Surrogate-model predictions

Compound	Theory	Remark	Ideal work of separation [J/m2]
Fm-3m CaO(100) on R-3m BaTiF6(11-20)	ML-r2SCAN+rVV10	-	0.51
P6/mmm TaB2(10-11) on P63/mmc Zr3Al3C5(0001)	ML-r2SCAN+rVV10	-	2.49
hexagonal InGaO3(0001) covered by orthorhombic SrGd2O4(100)	ML-r2SCAN+rVV10	-	2.11
trigonal BaMg2Sb2(0001) covered by cubic LaS(100)	ML-r2SCAN+rVV10	this method failed a lab check: work of separation	0.97
Fm-3m YSb(100) on Cmcm InI(001)	ML-r2SCAN+rVV10	this method failed a lab check: work of separation	0.43
orthorhombic BaI2(100) covered by cubic YZn(100)	ML-r2SCAN+rVV10	this method failed a lab check: work of separation	0.66
antifluorite Mg2Si(111) covered by hexagonal ZrNi3(10-10)	ML-r2SCAN+rVV10	this method failed a lab check: work of separation	2.31
hexagonal CuScO2(10-10) covered by rhombohedral As(0001)	ML-r2SCAN+rVV10	this method failed a lab check: work of separation	0.44
Fm-3m Ir(110) on I-43d Y2C3(110)	ML-r2SCAN+rVV10	-	4.22
orthorhombic TiSi(110) covered by hexagonal Co(0001)	ML-r2SCAN+rVV10	-	3.52
C2/m Nb2Se(001) on Pnma P2O5(100)	ML-r2SCAN+rVV10	this method failed a lab check: work of separation	0.58
tetragonal Ca4As2O(001) covered by stannite Cu2CdGeTe4(001)	ML-r2SCAN+rVV10	-	0.8
cubic GaN(110) covered by orthorhombic BaSiO3(001)	ML-r2SCAN+rVV10	-	1.32
P4/mmm NbIr(100) on Pnma LaGaO3(100)	ML-r2SCAN+rVV10	this method failed a lab check: work of separation	3.1
tetragonal InPS4(100) covered by hexagonal Ta2AlC(0001)	ML-r2SCAN+rVV10	this method failed a lab check: work of separation	2.61
hexagonal BN(0001) covered by cubic ZrRh3(100)	ML-r2SCAN+rVV10	this method failed a lab check: work of separation	0.88
CsCl-type ThTe(110) covered by cubic NiAl(110)	ML-r2SCAN+rVV10	-	2.13
cubic TaN(100) covered by CsCl-type TbZn(110)	ML-r2SCAN+rVV10	-	2.42
Im-3m Na(111) on I4/mcm KN3(100)	ML-r2SCAN+rVV10	this method failed a lab check: work of separation	0.35
R-3m TlBiS2(10-14) on R-3m CuGaO2(01-12)	ML-r2SCAN+rVV10	-	0.66
Pm-3m YB6(110) on Pnma Ca2SiO4(100)	ML-r2SCAN+rVV10	this method failed a lab check: work of separation	1.68
hexagonal V2AlC(0001) covered by orthorhombic Nb5B6(010)	ML-r2SCAN+rVV10	-	4.7
tetragonal FePt(001) covered by cubic ZrB12(100)	ML-r2SCAN+rVV10	-	5.05
PbFCl-type BaHCl(001) covered by cubic ScAl3(100)	ML-r2SCAN+rVV10	this method failed a lab check: work of separation	0.31